| formula | symmetry | functional | hole DOS mass mdh [mₑ] |
|---|---|---|---|
| Br6Li2NaSc | C2, #5 | ML-r2SCAN+rVV10 | 4.0 |
| BeF2H6N2 | C2/m, #12 | ML-r2SCAN+rVV10 | 6.0 |